Surrogate-model predictions for possibly hypothetical materials (not first-principles results):

When a-Al₀.₆Si₀.₄O₁.₇ on single-layer molybdenum ditelluride is calculated with ML-r2SCAN with hybrid band edges (remark: a learned potential made the glass; this method failed a lab check), the CBO (barrier for electrons) is 1.8 eV. When crystalline MgTiN₂ on top of a-HfO₂, interfacial oxygen 7 nm⁻² is calculated with ML-DFT (r2SCAN) (remark: a learned potential made the glass; this method failed a lab check), the eWF is 4.2 eV.